Properties predicted by machine learning for known or invented materials (not simulated directly):

Calculations on Pr(CN2)F (space group Cmcm) with ML-DFT-r2SCAN yield a CBM effective mass of 0.8 m_0.

Calculations on Na2ZrGe2O6 (space group C2/m) with ML-DFT-r2SCAN yield a CBM effective mass of 0.9 m_0.

Calculations on SrCa2PbBr8 (space group P2/m) with ML-r2SCAN+rVV10 yield a CBM effective mass of 1.1 m_0.

With ML-DFT-r2SCAN, we obtain for YNbO2(TeO3)2 (space group Cmce) a CBM effective mass of 2.0 m_0.